ML estimates

We ran ML-r2SCAN with HSE06 band edges on the Ti3Ir/3C-SiC (100) interface (remark: this method failed a lab check) and found that its barrier height ΦBn is 0.22 eV.

When amorphous Al66S19B15 oxide is calculated with ML-r²SCAN (remark: a learned potential made the glass), the ε(0) is 6.35.

We ran ML-HSE06 on Y on Cd's site in Mg3CdS4 in P-43m (remark: further charges may be stable) and found that its (+1/0) charge transition level above the VBM is 3.63 eV.

We ran ML-r2SCAN+rVV10 with HSE06 band edges on tetragonal barium molybdate (001) contacted by hexagonal molybdenum monocarbide (10-10) (remark: this method failed a lab check) and found that its barrier height ΦBn is 1.91 eV.